At the ML-r2SCAN+rVV10 with HSE06 band edges level, a CdSnP2(110) [I-42d]/WSe2(0001) [P6_3/mmc] stack, fit 2 shows a ΔEv (CdSnP2 relative to WSe2) of -0.32 eV.
According to ML-r2SCAN+rVV10 with HSE06 band edges, a La2O3(110) [Ia-3]/Ga2O3(100) [C2/m] stack has a ΔEv (La2O3 relative to Ga2O3) of 1.00 eV.
At the ML-r2SCAN+rVV10 with HSE06 band edges level, a SnO2(110) [P4_2/mnm]/SeO2(100) [P4_2/mbc] stack shows a ΔEv (SnO2 relative to SeO2) of 0.24 eV.
According to ML-r2SCAN+rVV10 with HSE06 band edges, a CaPdF6(01-12) [R-3]/PbSb2O6(10-11) [P-31m] stack, fit 2 has a ΔEv (CaPdF6 relative to PbSb2O6) of -2.61 eV.
At the ML-r2SCAN+rVV10 with HSE06 band edges level, a BaNiF6(10-10) [R-3m]/MgSiAs2(110) [I-42d] stack shows a ΔEv (BaNiF6 relative to MgSiAs2) of -3.26 eV.
At the ML-r2SCAN+rVV10 with HSE06 band edges level, an ErNiSb(110) [F-43m]/Y2Ge2O7(001) [P4_32_12] stack (remark: 4f levels left out) shows a ΔEv (ErNiSb relative to Y2Ge2O7) of 4.75 eV.
At the ML-r2SCAN+rVV10 with HSE06 band edges level, Pnma PbCl2(001) on P63mc ZnO(10-10), fit 4 shows a ΔEv (PbCl2 relative to ZnO) of -0.56 eV.
According to ML-r2SCAN+rVV10 with HSE06 band edges, a ThO2(110) [Fm-3m]/CsBr(110) [Pm-3m] stack has a ΔEv (ThO2 relative to CsBr) of 0.21 eV.
According to ML-r2SCAN+rVV10 with HSE06 band edges, P4/nmm BiOI(001) on C2/c BiVO4(010) has a ΔEv (BiOI relative to BiVO4) of 0.72 eV.
According to ML-r2SCAN+rVV10 with HSE06 band edges, an InPO4(010) [Cmcm]/Ag4SiO4(111) [P4_2/n] stack has a ΔEv (InPO4 relative to Ag4SiO4) of -2.06 eV.
At the ML-r2SCAN+rVV10 with HSE06 band edges level, an InP(110) [F-43m]/RuS2(100) [Pa-3] stack shows a ΔEv (InP relative to RuS2) of 0.57 eV.
According to ML-r2SCAN+rVV10 with HSE06 band edges, a Na2O(111) [Fm-3m]/Cu2ZnSnS4(100) [I-4] stack has a ΔEv (Na2O relative to Cu2ZnSnS4) of 0.28 eV.
At the ML-r2SCAN+rVV10 with HSE06 band edges level, Fm-3m CsH(100) on F-43m ZnS(110) shows a ΔEv (CsH relative to ZnS) of 1.98 eV.
At the ML-r2SCAN+rVV10 with HSE06 band edges level, a CdBr2(0001) [P6_3mc] [4H polytype]/Zn2SiO4(21-31) [R-3] stack shows a ΔEv (CdBr2 relative to Zn2SiO4) of -0.48 eV.
At the ML-r2SCAN+rVV10 with HSE06 band edges level, P63/mmc BN(0001) on I4/mmm Ca4P2O(001) shows a ΔEv (BN relative to Ca4P2O) of -3.04 eV.
According to ML-r2SCAN+rVV10 with HSE06 band edges, a GeSb2Te4(0001) [R-3m]/SnO2(100) [P4_2/mnm] stack, fit 3 has a ΔEv (GeSb2Te4 relative to SnO2) of 3.48 eV.
According to ML-r2SCAN+rVV10 with HSE06 band edges, P-43m Cu3TaS4(110) on Cmce Bi2TeO6(010) has a ΔEv (Cu3TaS4 relative to Bi2TeO6) of 1.68 eV.
According to ML-r2SCAN+rVV10 with HSE06 band edges, a Rb2Se(110) [Fm-3m]/Bi2Al4O9(100) [Pbam] stack, fit 2 has a ΔEv (Rb2Se relative to Bi2Al4O9) of 1.57 eV.
According to ML-r2SCAN+rVV10 with HSE06 band edges, a Ba3SiO5(110) [I4/mcm]/Sr2Ta2O7(010) [Cmcm] stack has a ΔEv (Ba3SiO5 relative to Sr2Ta2O7) of 1.85 eV.
According to ML-r2SCAN+rVV10 with HSE06 band edges, Fm-3m KBr(100) on Pnma SrSnO3(010) has a ΔEv (KBr relative to SrSnO3) of 0.13 eV.
According to ML-r2SCAN+rVV10 with HSE06 band edges, a LiAlSi(110) [F-43m]/GeO2(100) [P4_2/mnm] stack has a ΔEv (LiAlSi relative to GeO2) of 3.81 eV.
According to ML-r2SCAN+rVV10 with HSE06 band edges, I222 Ag2BaSnSe4(010) on Immm RbO(013), fit 2 has a ΔEv (Ag2BaSnSe4 relative to RbO) of -0.04 eV.
At the ML-r2SCAN+rVV10 with HSE06 band edges level, an InSb(100) [F-43m]/CaO2(001) [I4/mmm] stack shows a ΔEv (InSb relative to CaO2) of 2.12 eV.
According to ML-r2SCAN+rVV10 with HSE06 band edges, a CdTe(110) [F-43m]/AlPO4(0001) [P3_121] stack has a ΔEv (CdTe relative to AlPO4) of 3.29 eV.
At the ML-r2SCAN+rVV10 with HSE06 band edges level, a MgSe(100) [Fm-3m]/La2Si2O7(001) [P2_1/c] stack shows a ΔEv (MgSe relative to La2Si2O7) of 2.65 eV.
According to ML-r2SCAN+rVV10 with HSE06 band edges, a SnO(001) [P4/nmm]/Si(100) [Fd-3m] stack, fit 4 has a ΔEv (SnO relative to Si) of 0.31 eV.
At the ML-r2SCAN+rVV10 with HSE06 band edges level, a Ca2Si(001) [Pnma]/RbSmSe2(10-14) [R-3m] stack (remark: 4f levels left out) shows a ΔEv (Ca2Si relative to RbSmSe2) of 2.16 eV.
At the ML-r2SCAN+rVV10 with HSE06 band edges level, a PbS(100) [Fm-3m]/BaAgP(10-10) [P6_3/mmc] stack, fit 2 shows a ΔEv (PbS relative to BaAgP) of -0.81 eV.
At the ML-r2SCAN+rVV10 with HSE06 band edges level, a ZnF2(100) [P4_2/mnm]/HfZrO4(10-2) [P2_1] [ferroelectric hafnia (210)] stack, fit 2 shows a ΔEv (ZnF2 relative to HfZrO4) of -1.72 eV.
According to ML-r2SCAN+rVV10 with HSE06 band edges, a MgO2H2(0001) [P-3m1]/InP(110) [F-43m] stack has a ΔEv (MgO2H2 relative to InP) of -0.32 eV.
According to ML-r2SCAN+rVV10 with HSE06 band edges, a SrSnO3(010) [Pnma]/CaMg2N2(0001) [P-3m1] stack has a ΔEv (SrSnO3 relative to CaMg2N2) of -2.19 eV.
At the ML-r2SCAN+rVV10 with HSE06 band edges level, a GaS(0001) [P6_3/mmc]/Cu2ZnGeS4(001) [I-42m] stack shows a ΔEv (GaS relative to Cu2ZnGeS4) of -1.27 eV.